Crystal & Symmetry & Case & Functional & Result \\
\hline
Ho$_{3}$SbO$_{3}$ & C2/m & - & ML-r2SCAN meta-GGA & highest longitudinal-optic (LO) polar mode frequency 584 cm-1 \\
CsUZrSe5 & Pmma & - & ML-r2SCAN+rVV10 & v$_{F}$,rms 3.7 ×10⁵ m/s \\
FeGeCl6 & P-1 & at 300 K & ML-r2SCAN+U & heat-capacity-weighted phonon–phonon linewidth in per cent of frequency 3.4 \\
K5Mg2H9 & Cm & - & ML-r2SCAN meta-GGA & zero-point energy (ZPE) 95 meV per atom \\
Ba3Zr2ZnO9 & P-3m1 & - & ML-r2SCAN meta-GGA & elastic constant C$_{33}$ 222 GPa \\
Sc$_{4}$La$_{2}$O$_{9}$ & P$\bar{3}$c1 & - & ML-r2SCAN meta-GGA & first moment of the normalized phonon density of states 326 cm-1 \\
LaY$_{3}$TeSe$_{4}$ & I4/mmm & - & ML-r2SCAN meta-GGA & R(633 nm) 10 % \\
RbSr$_{10}$YbFe$_{4}$O$_{16}$ & P$\bar{1}$ & - & ML-r2SCAN meta-GGA & estimated SOC-corrected minimum direct gap 0.8 eV \\
Ba$_{3}$Zr$_{2}$GeO$_{9}$ & P$\bar{3}$m1 & - & ML-r2SCAN meta-GGA & stabilisation energy of the electron polaron 190 meV \\
K$_{6}$Na$_{3}$Al$_{4}$As$_{13}$ & Ibam & - & ML-r2SCAN+rVV10 & c-axis hole effective mass 1.2 mₑ \\
Ca2Ir5Ga4 & Fmmm & (001) surface & ML-r2SCAN meta-GGA & azimuthally averaged tensile surface stress 1.2 N/m \\
Tl$_{5}$Cu$_{5}$F$_{9}$ & P$\bar{4}$2m & - & ML-r2SCAN meta-GGA & reflectivity at the dip 11 % \\